ML-r²SCAN predicts that NaCaAlSi2O7 (Cmm2) (temp. 300 K) has an isotope-pure lattice thermal conductivity (LTC) of 2.24 W m⁻¹ K⁻¹.

ML-r²SCAN predicts that TlGaPuS3 (P2_1/m) (temperature: 300) has a lattice contribution to the thermal conductivity at 300 K (directional average, single isotope per element, r2SCAN + BTE) of 0.95 W m⁻¹ K⁻¹.